Surrogate-model predictions

monoclinic ZrO2 (P21/c), F on the O site paired with substitutional In on the Zr sublattice by estimated HSE06 (remark: shallow levels aren't counted) -> ε(0/-2) referenced to the valence band edge 5.01 eV
ferroelectric orthorhombic HfO2, Li on Hf's site next to Sn on Hf's site by estimated HSE06 (remark: shallow levels aren't counted) -> transition level above valence band (0/-1) 1.18 eV
4H-SiC, nearest-neighbor pair of Sn in place of one C atom and a N_C substitution by estimated HSE06 (remark: shallow levels aren't counted) -> (+2/+1) level measured from the valence band maximum 0.26 eV
alpha-quartz SiO2 (P3221), B on the Si site paired with Te on the O site by ML-estimated HSE06 (remark: shallow levels aren't counted) -> E(+1/0) − E_VBM 2.67 eV